According to ML-r²SCAN, NdYCoAg3 in Cm has a bulk elastic modulus of 75 GPa.